Task: estimate the ML-r²SCAN+rVV10 result for In2CsFr2Se10 in I-4, No. 82.
Answer: average volume per atom 35.4 Å³ per atom

Task: estimate the ML-r²SCAN+rVV10 result for GaIn3Sb2As2 in C2, No. 5.
Answer: average volume per atom 29.8 Å³ per atom

Q: What does ML-DFT-r2SCAN give for Sn4Au2Ir in C2/m, No. 12?
A: The average volume per atom is 22.6 Å³ per atom.

Task: estimate the ML-r²SCAN+rVV10 result for P4H9N3O6 in P1, No. 1.
Answer: average volume per atom 10.07 Å³ per atom

Task: estimate the ML-DFT-r2SCAN result for MnBaP2O7 in P21/c, No. 14.
Answer: average volume per atom 13.9 Å³ per atom

Task: estimate the ML-DFT-r2SCAN result for TlNiK in Pnma, No. 62.
Answer: average volume per atom 26.6 Å³ per atom

Q: What does ML-r²SCAN+rVV10 give for Mg2CON2 in C2/c?
A: The average volume per atom is 10.5 Å³ per atom.

Task: estimate the ML-DFT-r2SCAN result for Pd3AgMg2 in P63cm, No. 185.
Answer: average volume per atom 16.1 Å³ per atom

Q: What does ML-DFT-r2SCAN give for Zn2B3Sb6Ir in Cm, No. 8?
A: The average volume per atom is 21.1 Å³ per atom.

Task: estimate the ML-DFT-r2SCAN result for Pt4Sr2Sb3As in P-4m2, No. 115.
Answer: average volume per atom 22.7 Å³ per atom

Q: What does ML-DFT-r2SCAN give for HfReB3 in Cmcm?
A: The average volume per atom is 10.02 Å³ per atom.

Q: What does ML-r²SCAN+rVV10 give for LaCuLiTe3 in P21/m, No. 11?
A: The average volume per atom is 27.9 Å³ per atom.

Q: What does ML-DFT-r2SCAN give for TcGe2CN3 in Pnma, No. 62?
A: The average volume per atom is 13.0 Å³ per atom.

Q: What does ML-DFT-r2SCAN give for In3MoLa3Ge2 in P-62m, No. 189?
A: The average volume per atom is 25.2 Å³ per atom.

Q: What does ML-r²SCAN+U give for Cd2V6CaO18 in C2/m, No. 12?
A: The average volume per atom is 13.7 Å³ per atom.

Q: What does ML-r²SCAN+rVV10 give for HgSc2S4 in I-4m2, No. 119?
A: The average volume per atom is 22.2 Å³ per atom.

Q: What does ML-DFT-r2SCAN give for MnSi3 in Pbam?
A: The average volume per atom is 13.3 Å³ per atom.

Q: What does ML-DFT-r2SCAN give for Re2Sc17GdO31 in Pccm, No. 49?
A: The average volume per atom is 11.7 Å³ per atom.

Q: What does ML-DFT-r2SCAN give for Ga2ZnTa in P4/mmm, No. 123?
A: The average volume per atom is 15.2 Å³ per atom.

Task: estimate the ML-DFT-HSE06 result for Ba2MgAg3As3O12 in R-3c.
Answer: average volume per atom 14.7 Å³ per atom

Task: estimate the ML-r²SCAN+rVV10 result for In6GeTcSi16O48 in P1, No. 1.
Answer: average volume per atom 12.6 Å³ per atom

Task: estimate the ML-r²SCAN+U result for ZnWF6 in R-3, No. 148.
Answer: average volume per atom 13.4 Å³ per atom

Q: What does ML-DFT-r2SCAN give for PdNi2Zr2 in P4/mbm, No. 127?
A: The average volume per atom is 15.9 Å³ per atom.

Q: What does ML-DFT-r2SCAN give for Ga2Th3S2 in Immm, No. 71?
A: The average volume per atom is 23.9 Å³ per atom.

Q: What does ML-DFT-r2SCAN give for Pd4Ag2Ni7Ba3 in P21/c, No. 14?
A: The average volume per atom is 18.3 Å³ per atom.

Q: What does ML-r²SCAN+rVV10 give for K6Y3Np3Te2S14 in P21/c?
A: The average volume per atom is 27.1 Å³ per atom.

Task: estimate the ML-r²SCAN+rVV10 result for C17H13NO4 in P21.
Answer: average volume per atom 9.24 Å³ per atom

Task: estimate the ML-r²SCAN+rVV10 result for Te3PaU2As6 in C2/m, No. 12.
Answer: average volume per atom 25.8 Å³ per atom

Q: What does ML-r²SCAN+rVV10 give for C6H8N2O3S in P21/c?
A: The average volume per atom is 9.45 Å³ per atom.

Task: estimate the ML-DFT-r2SCAN result for Sn2Pd3Mg2 in R3m, No. 160.
Answer: average volume per atom 18.4 Å³ per atom

Q: What does ML-DFT-r2SCAN give for Ni5LaSi3 in Cmcm, No. 63?
A: The average volume per atom is 13.7 Å³ per atom.

Task: estimate the ML-DFT-r2SCAN result for Ga12Ir6Ca in R-3m, No. 166.
Answer: average volume per atom 16.8 Å³ per atom